Estimates, from a fitted model

Columns: ML-estimated bulk modulus [GPa]; ML-estimated volume per atom [Å³]; ML-estimated isotropic shear modulus [gigapascals]; ML-estimated formation enthalpy [eV/at.]
NiCuLa$_2$O$_5$ | 130 12.29 59 -2.6
KCaO$_4$P | 62 13.62 35 -3.0
Dy$_2$Ge$_2$Sn | 74 22.6 39 -0.78
BaHI$_{0.5}$Cl$_{0.5}$ | 28 26.3 17 -1.7
V$_{1.54}$Rh$_{0.46}$ | 210 13.60 100 -0.31
Ba2LiSO2 | 57 20.5 28 -2.5
BeEuTb$_2$Se$_5$ | 60 23.9 31 -1.9
Ca$_2$Ge$_{0.04}$S$_4$Si$_{0.96}$ [Pnma] | 47 24.2 22 -1.8
CaCuHf2Se6 | 51 23.8 25 -1.4
RuFeP | 220 11.90 100 -0.49
AgIn(SiO3)2 | 120 12.17 52 -2.4
Cd2W3N | 200 15.25 90 0.05
NiCo$_2$ | 190 10.99 80 -0.03
dysprosium sesquiselenide | 71 25.4 33 -2.1
Ti$_{2.96}$Y$_{0.04}$AlC | 140 14.55 90 -0.62
Os$_2$NiSe$_4$S | 90 17.87 37 -0.35
S(ClO3)2 | 11 16.66 6.6 -0.31
HgTe0.44S0.56 | 53 28.2 15 -0.19
strontium hexafluorozirconate | 41 16.00 22 -4.1
Ni$_5$SiB$_2$ | 220 9.59 90 -0.41
W$_3$Ni$_2$N | 370 12.09 150 -0.18
Mn$_{0.95}$Ni$_{0.05}$Sb$_2$O$_4$ [P4$_2$/mbc] | 48 16.08 19 -1.6
Pd$_2$Zr | 150 16.81 38 -0.77
beryllium arsenide | 80 14.31 55 -0.28